Surrogate-model predictions

Within ML-estimated hybrid DFT (HSE06), a defect pair of fluorine at an interstitial site and lithium at an interstitial site in 4H-silicon carbide is found to have a pair binding energy (isolated defects minus complex) for EF at the VBM of 0.34 eV.
Within ML-hybrid DFT (HSE06), a defect pair of molybdenum on the hafnium site and fluorine at an interstitial site in ferroelectric orthorhombic hafnium oxide is found to have a pair binding energy (isolated defects minus complex) for Mo(Hf)[3−] + F(i)[−] -> (Mo(Hf)–F(i))[4−] of -0.08 eV.